Estimates, from a fitted model

# ML-estimated Debye θ [K]; ML-estimated Hill shear modulus [gigapascals]; ML-estimated melting point [K]; ML-estimated bulk modulus B [GPa]
SnHf3 (Pm-3n) 193 46.6 2101 118
Eu3Zn2B1.3Cr0.7N3 330 52 1479 86
Zn2MnBa2P2O2 276 43.1 1529 66
LaRhGe1.8Sb1.2 263 42.5 1508 96
Ti3Na2S14H10 247 8.6 611 17.0
CuGa3S (I4mm) 287 32.6 700 70
TiPS 527 77 1501 116
NiAlAs 353 48.2 1342 117
Mn2Ti4O 453 80 1717 169
Co0.4Pd0.6 345 68 1546 184
Mn2Pt2DyC 286 64 1736 152
Nb5SiIr2 362 118 2414 248
LaSn5Rh 231 33.3 1266 76
Zn13Gd 338 52 1069 84
Mn2P2Se5 200 17.9 1022 33.2
Pt3Fe4Bi2Hf2 209 46.3 1500 152
Mg2SiO5 743 75 1930 128
IrTa3 330 127 2940 274
Mn0.38Pb0.4214Sn0.0086Bi2.19Te4 (R-3m) 158 19.3 881 35.8
IrBr4 117 7.9 506 14.6
TiTaSbF3 255 35.9 1270 63
Yb6SrGe7O24 437 61 1922 138
Zr0.25Ti0.75N0.935 759 179 3099 276
PtCaSb 243 36.2 1639 90
Eu2Sb3Ir 191 30.5 1548 57
K(MnGa)6 340 45.2 1180 73
Sb4Te 179 18.8 777 38.8
HfN0.97O0.03 423 166 3593 267
TaHoFe 239 41.4 1663 112
Os2Ba 152 33.0 1732 111
Fe0.5Mn0.5 448 83 1645 136
RhInMn3 329 58 1436 106